Machine-learning estimates, not calculations

| formula | space group | system | functional | remark | result |
|---|---|---|---|---|---|
| monoclinic Ga2O3 | - | In_Ga-Re_Ga complex | ML-HSE06 | - | binding energy (positive if they attract) (between neutral defects) 0.03 eV |
| α-quartz SiO2 | P3221 | Sn replacing a Si atom paired with Sn replacing a Si atom | estimated HSE06 | - | reaction energy gain for Sn_Si(0) + Sn_Si(0) + h⁺ → Sn_Si–Sn_Si(+1) -0.09 eV |
| bixbyite Y2O3 | - | Si_O bound to a nearest-neighbour O vacancy carrying total charge 0 | ML-predicted r2SCAN | - | activation energy for migration 2.44 eV |
| bulk hexagonal BN | - | B vacancy adjacent to the F_i defect | estimated HSE06 | - | E_B (neutral) 4.67 eV |
| 4H-SiC | - | complex of the P-on-Si substitution and Ag substituting for Si at nearest-neighbour separation | surrogate HSE06 | - | binding energy (positive if they attract) (Ag_Si(-3) + P_Si(+1) → Ag_Si–P_Si(-2)) 1.35 eV |
| monoclinic HfO2 | - | F atom occupying an O site beside B in place of one Hf atom | surrogate HSE06 | shallow levels aren't counted | transition level for +1/0 relative to the VBM 0.71 eV |
| GaAs | F-43m | -1 state of I on interstitial sites, zinc-blende | ML-predicted HSE06 | - | migration barrier 0.97 eV |
| wurtzite AlN | P63mc | Ga_Al substitutional defect as a nearest neighbour of a single Cr interstitial | estimated HSE06 | - | binding energy (positive if they attract) (Ga_Al(0) + Cr_i(-1) → Ga_Al–Cr_i(-1)) 0.34 eV |
| monoclinic ZrO2 | - | complex of a single K interstitial and a single Al atom replacing Zr at nearest-neighbour separation | ML-predicted HSE06 | - | binding energy, neutral complex from neutral partners 5.21 eV |
| θ-Al2O3 | - | Ca_Al-F_i complex | ML-estimated HSE06 | - | binding energy (positive if they attract) (between neutral defects) 1.34 eV |
| HfZrO4 | Pc | interstitial C next to interstitial Fe, an ordered alloy | ML-estimated HSE06 | - | complex binding energy for total charge -1 0.99 eV |
| α-GaN | - | vacancy of N next to interstitial Ga | estimated HSE06 | - | association energy for v_N(+1) + Ga_i(+1) → v_N–Ga_i(+2) 2.1 eV |
| ZnTe | F-43m | Mo on interstitial sites in charge state +4, zinc-blende | ML-r2SCAN | - | activation energy for migration 1.45 eV |
| zinc-blende SiGe | - | Ga_Si-Fe_i complex, an ordered alloy | ML-predicted HSE06 | - | neutral binding energy 0.92 eV |
| A-type La2O3 | - | complex of a N_O substitution and Si replacing a La atom | ML-estimated HSE06 | shallow levels aren't counted | transition level above valence band (+5/+4) 1.72 eV |
| rock-salt MgO | - | F on O's site next to Zr on Mg's site | ML-predicted HSE06 | - | energy gain upon F_O(+1) + Zr_Mg(+1) → F_O–Zr_Mg(+2) -0.48 eV |
| bixbyite In2O3 | Ia-3 | substitutional lithium on the indium sublattice next to substitutional zirconium on the indium sublattice | ML-HSE06 | shallow levels aren't counted | 0/-1 level, VBM-referenced 0.87 eV |